# Approximate values from a learned model for materials that may not exist (not calculations)

[ML-r²SCAN with HSE06 band edges] monoclinic Be2Ge2As3P in C2, P-site S, in the growth that favours it most (remark: further charges may be stable): defect formation enthalpy with the Fermi energy at midgap = 1.78 eV
[ML-r²SCAN+rVV10 with HSE06 band edges] orthorhombic Si4Se9 in Pca21, Se-site F, in the growth that favours it most (remark: further charges may be stable): defect formation enthalpy with the Fermi energy at midgap = 1.59 eV
[ML-r²SCAN with HSE06 band edges] tetragonal VScO4 in I41/amd, O-site N, in the growth that favours it most (remark: further charges may be stable): defect formation enthalpy with the Fermi energy at midgap = 3.45 eV
[ML-r²SCAN+rVV10 with HSE06 band edges] trigonal HgSe in P3221, Hg-site In, in the growth that favours it most (remark: further charges may be stable): defect formation enthalpy with the Fermi energy at midgap = 0.10 eV
[ML-r²SCAN+rVV10 with HSE06 band edges] rhombohedral ScSb3Te6 in R-3m, Te-site F, in the growth that favours it most (remark: further charges may be stable): defect formation enthalpy with the Fermi energy at midgap = 1.60 eV
[an ML model of the study of a defect (r²SCAN, against HSE06's band edges)] rhombohedral BeNiO2 in R-3m, O vacancy (remark: further charges may be stable): mid-gap defect formation energy in the most favourable chemical-potential limit = 2.68 eV
[an ML model of the study of a defect (r²SCAN, against HSE06's band edges)] B3As2P in Cc, interstitial H (remark: further charges may be stable): mid-gap defect formation energy in the most favourable chemical-potential limit = 3.09 eV
[an ML model of the study of a defect (r²SCAN, against HSE06's band edges, with one trapped carrier's self-interaction removed)] hexagonal Ba3Te2O9 in P63/mmc, Te-site Ta (remark: further charges may be stable): mid-gap defect formation energy in the most favourable chemical-potential limit = 1.03 eV
[ML-r²SCAN with HSE06 band edges] monoclinic BiBaBTe4 in C2/m, Bi-site Ge, in the growth that favours it most (remark: further charges may be stable): defect formation enthalpy with the Fermi energy at midgap = 0.42 eV
[ML-r²SCAN+rVV10 with HSE06 band edges] orthorhombic AgLaSrSe2S in Cmcm, La-site Zr, in the growth that favours it most (remark: further charges may be stable): defect formation enthalpy with the Fermi energy at midgap = 1.15 eV
[ML-r²SCAN+rVV10 with HSE06 band edges] orthorhombic Ge4Te2SeS in C2221, Ge on the Te site, in the growth that favours it most (remark: further charges may be stable): defect formation enthalpy with the Fermi energy at midgap = 0.92 eV
[ML-r²SCAN+rVV10 with HSE06 band edges] rhombohedral ZrSc3Na3Se8 in R-3m, Sc on the Se site, in the growth that favours it most (remark: further charges may be stable): defect formation enthalpy with the Fermi energy at midgap = 2.00 eV